Estimated by a model fitted to DFT

ML-predicted HSE06 run on 4H-SiC, bismuth dopant on a silicon site complexed with an iodine dopant on a silicon site (remark: shallow levels aren't counted) finished: transition level above valence band (+2/0) = 1.99 eV